Estimates, from a fitted model

Each compound, then its ML-estimated band gap energy [eV]
Zn<sub>2.3</sub>Mg<sub>0.7</sub>P<sub>2</sub>S<sub>8</sub> 3.08
Pr<sub>3</sub>Li<sub>3</sub>S<sub>2</sub>Br<sub>2</sub>N<sub>2</sub> 2.56
MgTi<sub>2</sub>As<sub>2</sub>O<sub>10</sub> 3.24
In<sub>1.3</sub>Cu<sub>0.4</sub>Se<sub>2.6</sub> 1.02
Lu0.22Ho0.78VO4 3.70
MgB<sub>4</sub>H<sub>10</sub>S<sub>2</sub> 5.28
BaNiTeO 0.53
Ca<sub>3</sub>GaN<sub>2.85</sub>Te<sub>0.15</sub> 1.83
In<sub>1.5</sub>Cu<sub>0.73</sub>Se<sub>2.27</sub> 1.16
Cu<sub>2</sub>Rb<sub>0.05</sub>Mn<sub>0.98</sub>Sn<sub>0.99</sub>Se<sub>4</sub> (No. 121) 1.23
Si<sub>4</sub>P<sub>4</sub>Ni (No. 1) 1.33
Ba<sub>0.1</sub>Ca<sub>0.9</sub>TbCuTe<sub>3</sub> (No. 63) 1.28
Pr3S(ClO2)3 5.38
Ga<sub>2</sub>S<sub>2.6</sub>Se<sub>0.4</sub> 2.92
RuAg<sub>2</sub>O<sub>3</sub> (No. 164) 0.84
Ag<sub>3</sub>BGe<sub>2</sub>Bi<sub>2</sub>S<sub>10</sub> 1.77